Properties predicted by machine learning for possibly hypothetical materials (not first-principles results):

Task: estimate the ML-r²SCAN result for Zr2TiRuSb2 (I-42d).
Answer: electron effective mass 1.21 electron masses

Task: estimate the ML-r2SCAN with HSE06 band edges result for NbN on c-BN(001) (remark: this method failed a lab check).
Answer: electron barrier 3.68 eV

Task: estimate the ML-r²SCAN result for Pr6LaGa (C2221).
Answer: bulk modulus 31.8 GPa

Task: estimate the ML-r2SCAN+rVV10 result for the ML α-In₂Se₃ (octahedral indium down)/molybdenum(111) interface.
Answer: unrelaxed work of separation 4.28 J/m²

Task: estimate the ML-r²SCAN result for Ac₂Li₃B₃H₁₈ (Pnc2).
Answer: hole mass 2.19 m_e

Q: What does ML-r²SCAN give for amorphous Si57Zr28Ti15 oxynitride with 27% N (remark: a learned potential made the glass)?
A: The static dielectric constant is 11.8.

Q: What does ML-r2SCAN+rVV10 with HSE06 band edges give for potassium oxide (110) deposited on barium hydride bromide (001)?
A: The valence offset (film less substrate) is 1.78 eV.

Task: estimate the ML-r2SCAN with HSE06's shift result for a-Ge₇₄As₂₆ (remark: a learned potential made the glass; this method failed a lab check).
Answer: estimated Tauc gap 0.47 eV